Neural-network predictions for materials that may not exist:

formula; space group; method; electron work function [eV]
Ba8Rh2S4V3(0001) surface; R-3m; ML-r²SCAN+rVV10; 2.85